# A fitted model's guesses for real and hypothetical materials (not simulated directly)

ML-r²SCAN+D3 run on non-crystalline Te₆₉Ge₂₈As₃ (remark: a learned potential made the glass) finished: predicted gap without tail states = 0.9 eV
ML-HSE06 run on monoclinic Al₂P₂S₆ (C2/m) finished: electronic permittivity = 5.4